Estimates from a network trained on simulations (not simulated directly)

P2 Ta2 V3 in R-3m by ML-optB86b-vdW => estimated Eg 0.00 eV